Neural-network predictions (not calculations)

Ta₅B₆/AlGaAs₂ (001) metal-semiconductor junction by ML-r2SCAN → interfacial energy 1.80 J/m2
monoclinic Ba₅Zn₂Sn₁₀Bi₁₂Pd [C2/m] by ML-HSE06 → predicted bandgap 0.00 eV
monoclinic HgCd₂ZnSb₄ [P2₁], Sb-site vacancy (VSb) by ML-r²SCAN with HSE06 band edges (remark: further charges may be stable) → transition level ε(0/−) measured from the VBM 0.21 eV
tetragonal Rh₂Be₂Zn [I4/mmm] by ML-r2SCAN → formation enthalpy -0.56 eV/atom
LiHf6Ru7 [R-3] by ML-r2SCAN → formation enthalpy -0.70 eV/atom
a-SiLaScOxNy (Si:La:Sc = 51:28:21, O:N = 73:27) by ML-r2SCAN (remark: a learned potential made the glass) → predicted band gap including tail states 3.28 eV
rhombohedral ThMg₂Ni₉ [R3̄m], diffusion of interstitial Mg, path: the easiest by ML-r²SCAN on a learned potential's paths → E_mig 0.72 eV
FePt [Cmcm], Pt migration by the vacancy mechanism, path: the easiest by ML-r²SCAN on a learned potential's paths → E_mig 1.28 eV
amorphous Si33S49Se18 by ML-r²SCAN+rVV10 (remark: a learned potential made the glass) → elastic modulus 12.7 GPa
tetragonal MnNi₅ [P4/mmm] by ML-r2SCAN → G 97 GPa
monoclinic scandium niobate [C2/m], neutral Nb-site vacancy (VNb), Nb-rich limit by ML-r²SCAN+U → E_form 14.46 eV
Pnma Cr3C(010) on P63mc AlN(10-10) by ML-r²SCAN+rVV10 (remark: this method failed a lab check) → W_sep 3.44 J/m2